Machine-learning estimates, not calculations

Calculations on R-3m Sb(0001) on P42/mnm SnO2(101) with ML-predicted r2SCAN+rVV10 (remark: this method failed a lab check: work of separation) yield an interface separation energy of 0.65 J/m2.
Calculations on cubic KZnF₃(100) deposited on cubic InAs(100) with ML-predicted r2SCAN+rVV10 yield an interface separation energy of 0.73 J/m2.
Calculations on CsCl-type NdCd(110) deposited on fcc Cu(100) with ML-predicted r2SCAN+rVV10 yield an interface separation energy of 2.55 J/m2.
Calculations on β′-NbRu(101) deposited on TaN(101̄0) (P6̄m2) with ML-predicted r2SCAN+rVV10 yield an interface separation energy of 3.38 J/m2.
Calculations on hexagonal Ti(0001) deposited on trigonal GaPO₄(0001) with ML-predicted r2SCAN+rVV10 (remark: this method failed a lab check: work of separation) yield an interface separation energy of 3.3 J/m2.
With ML-predicted r2SCAN+rVV10, we obtain for trigonal Ni₂In₃(011̄1) deposited on rhombohedral CuGaO₂(011̄2) (remark: this method failed a lab check: work of separation) an interface separation energy of 0.9 J/m2.
With ML-predicted r2SCAN+rVV10, we obtain for P4/mmm NbIr(101) on Pm-3n Nb3Sn(111) an interface separation energy of 4.03 J/m2.
With ML-predicted r2SCAN+rVV10, we obtain for Cmcm YGe3(021) on Fd-3m Ge(110) (remark: this method failed a lab check: work of separation) an interface separation energy of 1.73 J/m2.
Calculations on Fdd2 Y3Ge5(001) on Fd-3m Si(100) with ML-predicted r2SCAN+rVV10 (remark: this method failed a lab check: work of separation) yield an interface separation energy of 1.79 J/m2.
With ML-predicted r2SCAN+rVV10, we obtain for tetragonal SnO(001) deposited on orthorhombic GeSe(100) an interface separation energy of 0.33 J/m2.
Calculations on I4/mmm SnF4(001) on Cc Cu2GeS3(010) with ML-predicted r2SCAN+rVV10 yield an interface separation energy of 0.18 J/m2.
With ML-predicted r2SCAN+rVV10, we obtain for rhombohedral KNdTe₂(0001) deposited on rhombohedral Al₄C₃(0001) an interface separation energy of 0.26 J/m2.
Calculations on hexagonal Nb₅N₆(0001) deposited on rock-salt NdSb(100) with ML-predicted r2SCAN+rVV10 yield an interface separation energy of 1.57 J/m2.
With ML-predicted r2SCAN+rVV10, we obtain for tetragonal Ca₂ZnN₂(001) deposited on tetragonal AlInP₂(001) [zincblende (100)] an interface separation energy of 1.03 J/m2.
Calculations on orthorhombic ZrPtGe(001) deposited on tetragonal MgF₂(110) with ML-predicted r2SCAN+rVV10 (remark: this method failed a lab check: work of separation) yield an interface separation energy of 1.03 J/m2.
Calculations on P-3m1 TiTe2(0001) on P42/mnm IrO2(100) with ML-predicted r2SCAN+rVV10 yield an interface separation energy of 0.55 J/m2.
Calculations on tetragonal TiH₂(101) deposited on rock-salt InTe(100) with ML-predicted r2SCAN+rVV10 yield an interface separation energy of 0.81 J/m2.
Calculations on tetragonal W₅Si₃(100) deposited on tetragonal Na₂HgO₂(001) with ML-predicted r2SCAN+rVV10 (remark: this method failed a lab check: work of separation) yield an interface separation energy of 2.29 J/m2.
With ML-predicted r2SCAN+rVV10, we obtain for Pm-3m Ti3AlC(100) on Fm-3m Fe3Al(110) an interface separation energy of 3.81 J/m2.
Calculations on fcc Al(110) deposited on trigonal IrGe₄(0001) with ML-predicted r2SCAN+rVV10 yield an interface separation energy of 2.14 J/m2.
Calculations on tetragonal NbP(001) deposited on B2 TiRe(100) with ML-predicted r2SCAN+rVV10 yield an interface separation energy of 4.93 J/m2.
Calculations on P-3m1 PtTe2(0001) on P41212 SiO2(001) with ML-predicted r2SCAN+rVV10 (remark: this method failed a lab check: work of separation) yield an interface separation energy of 0.68 J/m2.
With ML-predicted r2SCAN+rVV10, we obtain for tetragonal AgIn₅Se₈(001) deposited on cubic LiBr(100) an interface separation energy of 0.22 J/m2.
With ML-predicted r2SCAN+rVV10, we obtain for orthorhombic RuB₂(001) deposited on cubic LaTe(100) an interface separation energy of 2.87 J/m2.
With ML-predicted r2SCAN+rVV10, we obtain for orthorhombic MoP₂(010) deposited on monoclinic LuNbO₄(010) (remark: this method failed a lab check: work of separation) an interface separation energy of 0.31 J/m2.
Calculations on Pb(111) bonded to α-silicon nitride-structured Si₃N₄(101̄0) with ML-predicted r2SCAN+rVV10 (remark: this method failed its lab check) yield a work of interfacial separation per unit area of 1.24 J/m2.
With ML-predicted r2SCAN+rVV10, we obtain for Im-3m Na(111) on P63/mmc Ti2GaN(0001) an interface separation energy of 1.56 J/m2.
Calculations on Fd-3m PrPt2(100) on P63/mmc Ti(10-11) with ML-predicted r2SCAN+rVV10 yield an interface separation energy of 4.09 J/m2.
Calculations on cubic MgAu(100) deposited on cubic Ta₃Al₂C(100) with ML-predicted r2SCAN+rVV10 yield an interface separation energy of 3.21 J/m2.
Calculations on R-3c LaAlO3(11-20) on R3c BiAlO3(11-20) with ML-predicted r2SCAN+rVV10 yield an interface separation energy of 3.66 J/m2.
With ML-predicted r2SCAN+rVV10, we obtain for Cmcm ZrSi(010) on I4/mmm Ca4Sb2O(001) (remark: this method failed a lab check: work of separation) an interface separation energy of 0.8 J/m2.
Calculations on TaN(101̄0) (P6̄2m) deposited on hexagonal YCu₅(0001) with ML-predicted r2SCAN+rVV10 yield an interface separation energy of 3.72 J/m2.